Machine-learning estimates, not calculations

compound & method & remark & work of separation W$_{sep}$ [J m-2] \\
\hline
film of TiTe$_{2}$ (0001) (P-3m1) on Pt$_{2}$Ge (10-11) (P-62m) & ML-r2SCAN+rVV10 & - & 1.1 \\
film of P$_{2}$O$_{5}$ (100) (Pnma) on BeS (100) (F-43m) & ML-r2SCAN+rVV10 & - & 0.6 \\
film of Ni$_{3}$N (11-21) (P6$_{3}$22) on Au (110) (Fm-3m) & ML-r2SCAN+rVV10 & - & 2.7 \\
Pm-3m ErMg(100) on R-3 BiI3(0001) & ML-r2SCAN+rVV10 & this method failed a lab check: work of separation & 1.9 \\
I4/mmm TaNi2(001) on Fm-3m NbN(100) & ML-r2SCAN+rVV10 & - & 3.5 \\
P63/mcm Nb5N6(0001) on R-3 BiI3(0001) & ML-r2SCAN+rVV10 & this method failed a lab check: work of separation & 1.4 \\
Au (001)/BaWO$_{4}$ (001) (scheelite structure) & ML-r2SCAN+rVV10 & this method failed a lab check: a work of adhesion's change between two substrates & 0.5 \\
film of CuAu$_{3}$ (110) (Pm-3m) on Mo$_{5}$Si$_{3}$ (110) (I4/mcm) & ML-r2SCAN+rVV10 & - & 3.2 \\
film of CuInO$_{2}$ (01-12) (R-3m) on NaYS$_{2}$ (0001) (R-3m) & ML-r2SCAN+rVV10 & - & 0.5 \\
film of Cu (110) (Fm-3m) on TbHg (111) (Pm-3m) & ML-r2SCAN+rVV10 & - & 2.7 \\
P4/mmm BaNb4O6(001) on Pm-3m Ca3PN(100) & ML-r2SCAN+rVV10 & this method failed a lab check: work of separation & 1.9 \\
I4/mmm WSi2(110) on P-6m2 MoP(10-10) & ML-r2SCAN+rVV10 & - & 2.5 \\
Ta (110)/CaTiO$_{3}$ (100) (orthorhombic perovskite structure) & ML-r2SCAN+rVV10 & this method failed a lab check: a work of adhesion's change between two substrates & 2.1 \\
film of Fe (110) (Im-3m) on ZrCoBi (110) (F-43m) & ML-r2SCAN+rVV10 & this method failed a lab check: work of separation & 3.1 \\
film of BaTiO$_{3}$ (010) (Amm2) on AgBr (100) (Fm-3m) & ML-r2SCAN+rVV10 & - & 0.6 \\
film of YPd$_{3}$ (111) (Pm-3m) on Ca$_{2}$SnO$_{4}$ (010) (Pbam) & ML-r2SCAN+rVV10 & this method failed a lab check: work of separation & 2.1 \\